Surrogate-model predictions

formula; space group; system; method; remark; result
zinc-blende GaAs; -; As on the Ga site next to a Be interstitial; estimated HSE06; -; charge-neutral pair binding energy 1.14 eV
ZnTe; -; Cr interstitial in charge state +2, zinc-blende; ML-predicted r2SCAN; -; migration energy 0.74 eV
crystalline InGaZnO4, with Ga and Zn ordered in rows; -; vacant In site paired with the O_i defect at nearest-neighbour distance; surrogate HSE06; shallow levels aren't counted; E(+2/+1) − E_VBM 0.43 eV
monoclinic HfO2; -; first-neighbour pair formed by the C interstitial and Re occupying one Hf site; ML-estimated HSE06; -; binding energy (attraction positive) for Re_Hf(+2) + C_i(+4) → Re_Hf–C_i(+6) -1.64 eV
4H-SiC; P63mc; Ti-on-C substitution as a nearest neighbour of P at a site normally held by C; estimated HSE06; -; stabilization energy of the pair in P_C(+1) + Ti_C(0) → P_C–Ti_C(+1) 0.01 eV
α-quartz SiO2; -; Cd on Si's site next to Nb on Si's site; estimated HSE06; -; charge-neutral pair binding energy 4.41 eV
α-Al2O3; -; substitutional Hf on the Al sublattice next to a Cu interstitial; ML-HSE06; -; binding energy (positive if they attract) (Hf_Al(-1) + Cu_i(+1) → Hf_Al–Cu_i(0)) 2.08 eV
wurtzite GaN; -; Nb atom occupying a Ga site beside In at a Ga site; estimated HSE06; shallow levels aren't counted; +1/0 level relative to the VBM 2.72 eV
ceria (CeO2); -; Al on Ce's site next to N on O's site; estimated HSE06; shallow levels aren't counted; energy of the +2/-2 transition above the valence band top 2.11 eV
bixbyite Y2O3; -; In at a site normally held by Y and an interstitial N atom side by side; surrogate HSE06; shallow levels aren't counted; position of the +1/0 level above the VBM 2.49 eV
Si; -; Re interstitial [+1], diamond-cubic; ML-predicted r2SCAN; -; migration barrier 1.71 eV
bixbyite Sc2O3; -; C at a site normally held by O and Ti occupying one Sc site side by side; ML-estimated HSE06; -; binding energy (positive if they attract) (C_O(-2) + Ti_Sc(0) → C_O–Ti_Sc(-2)) 0.55 eV
B4 ZnO; -; first-neighbour pair formed by Ni at a site normally held by Zn and substitutional Ga on the Zn site; ML-predicted HSE06; -; binding energy of the pair in charge state +1 -0.06 eV
germanium; -; As substituting for Ge paired with interstitial Co at nearest-neighbour distance; surrogate HSE06; -; binding energy of the pair in charge state +1 -0.22 eV
zinc-blende GaP; F-43m; Mg-on-Ga substitution with Be occupying one Ga site as its nearest neighbour; surrogate HSE06; -; binding energy for Be_Ga(-1) + Mg_Ga(-1) → Be_Ga–Mg_Ga(-2) -0.32 eV
diamond; -; Be occupying one C site and Br on the C sublattice on neighbouring sites; ML-HSE06; -; binding energy of the complex formed via Be_C(-2) + Br_C(+1) → Be_C–Br_C(-1) 4.19 eV
β-Si3N4; -; Na on Si's site next to Si on N's site; ML-HSE06; shallow levels aren't counted; -1/-2 thermodynamic level (from VBM) 3.47 eV
β-Ga2O3; C2/m; one C atom in place of a host Ga atom with the Mn-on-Ga substitution as its nearest neighbour; estimated HSE06; -; binding energy of the pair in charge state 0 0.69 eV
α-SnO; P4/nmm, no. 129; complex of Fe at an interstitial site and vanadium at an interstitial site; ML-predicted hybrid DFT (HSE06); -; binding energy (positive if they attract) (between neutral defects) 0.55 eV
m-ZrO2; -; 1NN complex of an extra F atom between lattice sites with I substituting for O; surrogate HSE06; -; binding energy for all-neutral constituents 4.38 eV
TiO2; I41/amd; migration of interstitial Bi, anatase, charge +5; ML-estimated r2SCAN; -; migration barrier 2.08 eV
HfZrO4; Pc; Ca on Zr's site next to Na on Zr's site, an ordered alloy; ML-estimated HSE06; shallow levels aren't counted; ε(-1/-3) above the valence band maximum 1.56 eV
h-BN; P63/mmc; nearest-neighbour pair of a single B atom replacing N and the Nb_B substitutional defect; ML-HSE06; -; energy released by the reaction B_N(-2) + Nb_B(0) → B_N–Nb_B(-2) 2.08 eV
quartz-type GeO2; -; S substituting for O paired with Sb substituting for Ge; ML-estimated HSE06; shallow levels aren't counted; +1/0 ionization level above the VBM 4.37 eV